Surrogate-model predictions

With surrogate HSE06, we obtain for a Li atom occupying an Al lattice site next to a Si atom occupying an Al lattice site (Li$_{\mathrm{Al}}$–Si$_{\mathrm{Al}}$) in corundum (alumina) an E$_{bind}$ ((Li$_{\mathrm{Al}}$–Si$_{\mathrm{Al}}$)$^{-3}$ formed from Li$_{\mathrm{Al}}^{-2}$ + Si$_{\mathrm{Al}}^{-1}$, positive = bound) of -0.32 eV.
Calculations on Na on Si's site next to O on C's site in 4H-SiC in P63mc with surrogate HSE06 (remark: shallow levels aren't counted) yield an E(0/-1) - E$_{VBM}$ of 1.28 eV.
Calculations on a Ca atom occupying a Hf lattice site next to a Na atom occupying a Hf lattice site (Ca$_{\mathrm{Hf}}$–Na$_{\mathrm{Hf}}$) in baddeleyite-type hafnium oxide with ML-predicted HSE06 yield an E$_{bind}$ ((Ca$_{\mathrm{Hf}}$–Na$_{\mathrm{Hf}}$)$^{-3}$ formed from Ca$_{\mathrm{Hf}}^{-2}$ + Na$_{\mathrm{Hf}}^{-1}$, positive = bound) of 0.48 eV.
Calculations on S on O's site next to interstitial H in alpha-quartz GeO2 in P3121 with estimated HSE06 (remark: shallow levels aren't counted) yield an E(+1/-1) - E$_{VBM}$ of 4.6 eV.
Calculations on a Mo atom occupying a Ga lattice site next to H in an interstitial position (Mo$_{\mathrm{Ga}}$–H$_{\mathrm{i}}$) in hexagonal gallium nitride with ML-predicted HSE06 (remark: shallow levels aren't counted) yield an E$_{CBM}$ - E(+4/+3) of 2.83 eV.
With surrogate HSE06, we obtain for C migration by the interstitial mechanism in ZrO2 in P42/nmc (tetragonal, charge +4) a migration barrier of 1.59 eV.